Estimated by a model fitted to DFT

ML-estimated r²SCAN+rVV10 predicts that R-3 Y<sub>6</sub>WO<sub>12</sub>(01-12) covered by P4/mbm Nb<sub>3</sub>B<sub>2</sub>(100) (remark: this method failed a lab check: work of separation) has a work of separation per unit area of 2.47 J/m².

ML-estimated r²SCAN+rVV10 gives P312 SrGeTeO<sub>6</sub>(11-20) covered by Fm-3m PrH<sub>2</sub>(111) (remark: this method failed a lab check: work of separation) a work of separation per unit area of 2.32 J/m².

ML-estimated r²SCAN+rVV10 predicts that Fm-3m Ag(100) covered by Pm-3m CoAl(110) has a work of separation per unit area of 2.47 J/m².

ML-estimated r²SCAN+rVV10 predicts that Fm-3m Fe<sub>3</sub>Al(100) covered by P4/nmm PaAs<sub>2</sub>(001) has a work of separation per unit area of 3.76 J/m².

ML-estimated r²SCAN+rVV10 gives Ibam SiSe<sub>2</sub>(110) covered by Fd-3m Co<sub>3</sub>O<sub>4</sub>(100) a work of separation per unit area of 0.68 J/m².

ML-estimated r²SCAN+rVV10 gives P4mm BaTiO<sub>3</sub>(100) covered by Fm-3m LiCl(100) a work of separation per unit area of 0.5 J/m².

ML-estimated r²SCAN+rVV10 gives Pm-3m TiTc(110) covered by P6<sub>3</sub>/mmc AlTi<sub>4</sub>N<sub>3</sub>(0001) a work of separation per unit area of 4.87 J/m².

ML-estimated r²SCAN+rVV10 gives P-3m1 PtTe<sub>2</sub>(0001) covered by Pm-3n W(110) a work of separation per unit area of 2.24 J/m².

ML-estimated r²SCAN+rVV10 predicts that I41/amd WB(112) on Pm-3m Na3OCl(100) (remark: this method failed a lab check: work of separation) has a work of separation per unit area of 2.02 J/m².

ML-estimated r²SCAN+rVV10 gives the interface between Sn(100) and Ta<sub>2</sub>O<sub>5</sub>(111) (remark: this method failed a lab check: a work of adhesion's change between two substrates) an interface separation energy of 0.46 J/m².

ML-estimated r²SCAN+rVV10 predicts that Pnma YScO<sub>3</sub>(110) covered by P6<sub>3</sub>/mmc K<sub>3</sub>P(10-10) has a work of separation per unit area of 1.03 J/m².

ML-estimated r²SCAN+rVV10 predicts that P63/mmc Os(0001) on I-42m V3S(101) has a work of separation per unit area of 4.63 J/m².

ML-estimated r²SCAN+rVV10 predicts that P41212 Ti5Si4(001) on Fm-3m SrS(100) (remark: this method failed a lab check: work of separation) has a work of separation per unit area of 1.05 J/m².

ML-estimated r²SCAN+rVV10 gives Pnma MoO<sub>3</sub>(100) covered by P4<sub>3</sub>2<sub>1</sub>2 Cu<sub>2</sub>S(100) a work of separation per unit area of 0.48 J/m².

ML-estimated r²SCAN+rVV10 gives Pt3Sn(111) on TiO2(001) (brookite structure) (remark: this method failed a lab check: a work of adhesion's change between two substrates) an interface separation energy of 1.08 J/m².

ML-estimated r²SCAN+rVV10 gives R-3c NdAlO<sub>3</sub>(01-12) covered by Fm-3m Cu(100) (remark: this method failed a lab check: work of separation) a work of separation per unit area of 1.09 J/m².

ML-estimated r²SCAN+rVV10 gives P4/mmm MnPt(110) covered by I4/m Nb<sub>5</sub>Se<sub>4</sub>(110) a work of separation per unit area of 1.92 J/m².

ML-estimated r²SCAN+rVV10 gives R-3m RbSmO<sub>2</sub>(0001) covered by Pm-3n W(111) (remark: this method failed a lab check: work of separation) a work of separation per unit area of 0.63 J/m².

ML-estimated r²SCAN+rVV10 predicts that P4/mmm PdHg(101) on P41212 SiO2(100) (remark: this method failed a lab check: work of separation) has a work of separation per unit area of 1.42 J/m².

ML-estimated r²SCAN+rVV10 gives P6<sub>3</sub>/mmc Pt<sub>2</sub>Si<sub>3</sub>(0001) covered by Cmcm ScGe(010) a work of separation per unit area of 2.51 J/m².

ML-estimated r²SCAN+rVV10 gives Fm-3m Ir<sub>2</sub>P(110) covered by I4/mcm TiSb<sub>2</sub>(110) a work of separation per unit area of 2.72 J/m².

ML-estimated r²SCAN+rVV10 gives Pnma MoGe2(101) on I4/mmm CaO2(001) (remark: this method failed a lab check: work of separation) a work of separation per unit area of 2.54 J/m².

ML-estimated r²SCAN+rVV10 gives P4/mmm MnPt(001) covered by Pm-3m TaIr<sub>3</sub>(110) a work of separation per unit area of 5.36 J/m².

ML-estimated r²SCAN+rVV10 predicts that Pmc2<sub>1</sub> AlInN<sub>2</sub>(110) [wurtzite (10-10)] covered by Pnma CaH<sub>2</sub>(100) has a work of separation per unit area of 1.56 J/m².

ML-estimated r²SCAN+rVV10 gives Pnma GeSe(001) on R3c BiAlO3(11-20) a work of separation per unit area of 0.73 J/m².

ML-estimated r²SCAN+rVV10 predicts that P-3m1 CaMg<sub>2</sub>As<sub>2</sub>(10-11) covered by R-3m Bi(0001) (remark: this method failed a lab check: work of separation) has a work of separation per unit area of 0.44 J/m².

ML-estimated r²SCAN+rVV10 gives the interface between Zn(0001) and V-ended SrVO<sub>3</sub>(001) (remark: this method has passed no lab check, and failed one on pairs that react) an interface separation energy of 0.82 J/m².

ML-estimated r²SCAN+rVV10 gives Fm-3m LiI(110) covered by C2/m TiO(001) (remark: this method failed a lab check: work of separation) a work of separation per unit area of 0.89 J/m².

ML-estimated r²SCAN+rVV10 predicts that Pm-3m NdHg(110) covered by Fd-3m LuIr<sub>2</sub>(110) has a work of separation per unit area of 3.47 J/m².

ML-estimated r²SCAN+rVV10 predicts that P4<sub>2</sub>/mnm TaO<sub>2</sub>(110) covered by Pm-3m LuMg(100) has a work of separation per unit area of 2.93 J/m².

ML-estimated r²SCAN+rVV10 gives I4<sub>1</sub>/amd ScPO<sub>4</sub>(100) covered by P6<sub>3</sub>/mmc Zr(10-11) (remark: this method failed a lab check: work of separation) a work of separation per unit area of 1.8 J/m².

ML-estimated r²SCAN+rVV10 predicts that I-42d SiO<sub>2</sub>(100) covered by Pnma Pt<sub>3</sub>Ge<sub>2</sub>(101) (remark: this method failed a lab check: work of separation) has a work of separation per unit area of 1.61 J/m².